# A fitted model's guesses for real and hypothetical materials (not first-principles results)

With ML-DFT-r2SCAN, we obtain for tetragonal Ba$_3$BiO$_5$ (P4/m, tetragonal) a plasma frequency ω$_p$ of 1.4 eV.

With ML-r2SCAN+rVV10, we obtain for the (110) surface of Li2MgSnS4 (I-4) an IP of 6.4 eV.